Approximate values from a learned model for known or invented materials

monoclinic Sb₂Pd₃Se₄S₄ in P2₁, No. 4, neutral Se vacancy, selenium chemical potential at its upper limit by ML-r²SCAN+rVV10 -> formation energy 1.53 eV
orthorhombic VCr₂Si in Ama2, No. 40, neutral Cr vacancy, chromium chemical potential at its upper limit by ML-DFT (r2SCAN) -> formation energy 2.05 eV
rhombohedral Al₆Cu₅NiSbS₁₆ in R3m, No. 160, neutral Ni vacancy, nickel chemical potential at its upper limit by ML-DFT (r2SCAN) -> formation energy 0.90 eV
tetragonal ScMg₂Cu₃ in P4/mmm, No. 123, neutral Sc vacancy, scandium chemical potential at its upper limit by ML-DFT (r2SCAN) -> formation energy 2.05 eV
tetragonal TiNBr in P4/nmm, No. 129, neutral Ti vacancy, titanium chemical potential at its upper limit by ML-r²SCAN+rVV10 -> formation energy 9.30 eV
tetragonal RbSe in I4̄, No. 82, neutral Rb vacancy, rubidium chemical potential at its upper limit by ML-DFT (LDA) -> formation energy 3.21 eV
rhombohedral CoPt₃Ga₅ in R3m, No. 160, neutral Pt vacancy, platinum chemical potential at its upper limit by ML-DFT (r2SCAN) -> formation energy 1.15 eV
orthorhombic YPtAu₂ in Pmmn, No. 59, neutral Au vacancy, gold chemical potential at its upper limit by ML-DFT (r2SCAN) -> formation energy 0.94 eV
CsCuMoSe4 in I-4, neutral Cu vacancy, Cu-rich by ML-r²SCAN+rVV10 -> formation energy 1.39 eV
CaIrSb3 in Pnma, neutral Ca vacancy, Ca-rich by ML-DFT (r2SCAN) -> formation energy 2.95 eV
orthorhombic TaO(BO₃) in Imma, No. 74, neutral Ta vacancy, tantalum chemical potential at its upper limit by ML-DFT (r2SCAN) -> formation energy 16.07 eV
Sr3Ti3O8 in Pmma, neutral O vacancy, O-rich by ML-DFT (r2SCAN) -> formation energy 6.01 eV
Na4MnW3O12 in P1, neutral O vacancy, O-rich by ML-r²SCAN+U -> formation energy 4.91 eV
orthorhombic Y₂MgTe₄ in Pnma, No. 62, neutral Y vacancy, yttrium chemical potential at its upper limit by ML-r²SCAN+rVV10 -> formation energy 6.92 eV
dolomite-type BaSn(BO₃)₂, neutral O vacancy, oxygen chemical potential at its upper limit by ML-r²SCAN+rVV10 -> formation energy 5.35 eV
tetragonal ordered PdPtSe₀.₅S₁.₅ in P4̄m2, No. 115, neutral Se vacancy, selenium chemical potential at its upper limit by ML-r²SCAN+D4 -> formation energy 3.23 eV
orthorhombic Mg₂Si in Pnma, No. 62, neutral Si vacancy, silicon chemical potential at its upper limit by ML-DFT (r2SCAN) -> formation energy 1.43 eV
cubic CdCr₂Se₄ in Fd3̄m, No. 227, neutral Cd vacancy, cadmium chemical potential at its upper limit by ML-DFT (r2SCAN) -> formation energy 2.49 eV
ZnTa2O6 in P-31m, neutral O vacancy, O-rich by ML-hybrid DFT (HSE06) -> formation energy 5.70 eV
rhombohedral MgCoAl₂ in R3̄m, No. 166, neutral Mg vacancy, magnesium chemical potential at its upper limit by ML-DFT (r2SCAN) -> formation energy 1.04 eV
AgCu2SO6 in C2/c, neutral Ag vacancy, Ag-rich by ML-DFT (r2SCAN) -> formation energy 1.67 eV
YRh6P4 in P-6, neutral Rh vacancy, Rh-rich by ML-DFT (r2SCAN) -> formation energy 1.03 eV
monoclinic Ba₂CoNbO₆ in C2/m, No. 12, neutral O vacancy, oxygen chemical potential at its upper limit by ML-DFT (r2SCAN) -> formation energy 3.29 eV
monoclinic Fe(NH₃)₂C₂O₄ in C2/c, No. 15, neutral O vacancy, oxygen chemical potential at its upper limit by ML-r²SCAN+U -> formation energy 4.04 eV